lanthanum iron indium selenide La3FeInSe7 (P212121, #19)
functional: ML-r2SCAN and HSE06
highest transverse thin-film piezoelectric coefficient e_31,f: 0.5 C/m²